These calculated values have been blurred a little, so none is exact.

In approximate DFT-r2SCAN, the energy difference ΔE (N site in the bulk-like region of In₀.₂₅Ga₀.₇₅N minus main interfacial site) associated with P in place of N at the interface of In0.25Ga0.75N on GaN(0001) (2.85×10¹⁴ per cm²) is 0.2 eV.
Note on a vacancy on the O sublattice neighboring Zr incorporated on the Hf sublattice in m-hafnium dioxide: Eb (EF = Ev + Eg/2, > 0 is attractive) with approximate DFT-HSE06 is about 0.1 eV.
The entry for the tetragonal MgH₂(110)/monoclinic Ba₂ZnO₃(010) interface records the approximate r2SCAN+rVV10 with HSE06 band edges CBO (film − the substrate) as -2.30 eV.
System: the Al₀.₁₈₇₅Ga₀.₈₁₂₅As₀.₉₃₇₅Sb₀.₀₆₂₅/GaAs heterojunction, pseudomorphic on GaAs(001); functional: approximate HSE06 with spin–orbit coupling; VBO (first layer − the second layer): 0.17 eV.
For Mg on Hf's site next to interstitial Cu in monoclinic HfO2 (P21/c), the approximate DFT-HSE06 Eb (n-type limit, EF = Ec, > 0 is attractive) is about 0.36 eV.
Evaluating the Eb (neutral pair from neutral constituents, > 0 is attractive) for substitutional In neighboring substitutional B in germanium (Ge) with approximate DFT-HSE06 gives -0.02 eV.
For Mg incorporated on the Hf sublattice neighboring Al incorporated on the Zr sublattice in monoclinic ordered Hf₀.₅Zr₀.₅O₂ (Pc, ordered arrangement of the alloy atoms) (remark: the host may rearrange around Al_Zr–Mg_Hf(-1); Al_Zr–Mg_Hf can rearrange into a lower defect), the (1-/3-) defect level above the top of the valence band expected from approximate DFT-HSE06 is 1.2 eV.
Based on approximate DFT-r2SCAN, the (0/2-) defect level above the top of the valence band for a vacancy on the La sublattice neighboring Hf incorporated on the La sublattice in A-lanthanum(III) oxide is estimated at about 1.37 eV.
For the metastable (1+/0) defect level above the top of the valence band of P incorporated on the Si sublattice neighboring As incorporated on the Si sublattice in 4H-carborundum, approximate DFT-r2SCAN yields 2.70 eV.
In this work, the (1-/3-) defect level above the top of the valence band for Mg incorporated on the Hf sublattice neighboring Ga incorporated on the Hf sublattice in monoclinic ordered Hf₀.₅Zr₀.₅O₂ (Pc, ordered arrangement of the alloy atoms) (remark: the host may rearrange around Ga_Hf–Mg_Hf(-1)) at the approximate DFT-r2SCAN level is 0.7 eV.
Modelling Ge_Al or Ge_Ga at the Al₀.₅Ga₀.₅As/GaAs(001) interface (1.56×10¹⁴ atoms/cm²) with approximate DFT-r2SCAN, one finds that the energy of partitioning from GaAs into Al₀.₅Ga₀.₅As is -0.1 eV.
